Formula & Space group & Theory & Remark & Result \\
\hline
monoclinic Ca$_{11}$Si$_4$O$_{19}$ & Cm & ML-r2SCAN and HSE06 & - & ε$_{inf}$ 2.87 \\
orthorhombic AuCa$_2$Pt$_8$ & Cmc2$_1$ & ML-r2SCAN meta-GGA & - & heat of formation -0.59 eV per atom \\
BaSiTeO6 & P312 & ML-r2SCAN meta-GGA & - & effective mass of electrons 0.60 m₀ \\
C14H12Ru2O2 & P21/c & ML-HSE06 hybrid DFT & - & predicted electronic band gap 3.98 eV \\
monoclinic Os$_{16}$MgSr$_7$O$_{48}$ & C2/m & ML-r2SCAN+U & - & bulk elastic modulus 104 GPa \\
monoclinic C$_{16}$H$_9$BrSe$_6$ & Pc & ML-r2SCAN+rVV10 & - & predicted electronic band gap 1.79 eV \\
non-crystalline cobalt-chromium-boron (71 at.% Co, 10 at.% Cr and 19 at.% B) & - & ML-r2SCAN meta-GGA & a learned potential made the glass; the modulus is about 15% above a fully relaxed glass's & modulus of elasticity 175 GPa \\
trigonal Al$_3$Zn$_3$Au$_4$ & P3m1 & ML-r2SCAN meta-GGA & - & predicted electronic band gap 0.00 eV \\
RuP$_2$(010) (Pnnm)/InP(100) (F$\bar{4}$3m) heterojunction, fit 2 & - & ML-r2SCAN+rVV10 with HSE06 band edges & - & band offset VBM(RuP$_2$) − VBM(InP) -0.15 eV \\
NiAl(110) bonded to Sn-ended CaSnO$_3$(010) & - & ML-r2SCAN+rVV10 with HSE06 band edges & - & Schottky barrier to the conduction band 1.05 eV \\
WSi$_2$(001) (I4/mmm)/HfO$_2$(001) (P4$_2$/nmc) stack & - & ML-r2SCAN+rVV10 with HSE06 band edges & this method failed a lab check & Schottky barrier to the conduction band 1.51 eV \\
trigonal Al$_2$FO$_3$ & P$\bar{3}$1m & ML-r2SCAN meta-GGA & - & heat of formation -3.10 eV per atom \\
SrAgBiSe3 & P21/m & ML-r2SCAN+rVV10 & - & effective hole mass 1.10 m₀ \\
monoclinic NpPo$_3$Ru$_3$Br$_{18}$Cl$_5$ & C2 & ML-HSE06 hybrid DFT & - & predicted electronic band gap 1.74 eV \\
monoclinic MnZn$_2$N$_3$ & P2$_1$ & ML-HSE06 hybrid DFT & - & predicted electronic band gap 1.00 eV \\
cubic K$_2$InP$_6$Os$_2$Ru$_4$ & Fm$\bar{3}$m & ML-r2SCAN+rVV10 & - & shear modulus of elasticity 56 GPa \\